In place of calculations or measurements, all entries below give a machine-learned model's estimate of what the named method would yield. Some random noise has been added.

For an overlayer of Be (0001) on MgF2 (101) with H at an areal density of 4.9 nm^-2 at the buried interface (remark: not checked against measurements), we find the estimated DFT (r2SCAN) relaxed work of separation (impurity left on the energetically preferred surface) to be 0.28 J/m^2.
We report the estimated hybrid DFT (HSE06) defect-pair binding energy for a complex of one Al atom in place of a host W atom and Nb occupying one W site at nearest-neighbour separation in ML WS2 (remark: all defects neutral) as 0.9 eV.
The relaxed film-substrate work of separation that estimated r²SCAN+rVV10 assigns to Pd (001) on NaTaO3 (120) with O at 6.8 atoms per nm² where the two meet (remark: this method failed a lab check: a work of adhesion's change between two substrates) is about 0.9 J/m^2.
This section concerns the (Au<sub>Ca</sub> + Au<sub>Ca</sub>) complex in cubic calcium difluoride, whose E<sub>bind</sub> for neutral pair from neutral constituents (energy cost of separating the pair) in estimated hybrid DFT (HSE06) is 0.60 eV.
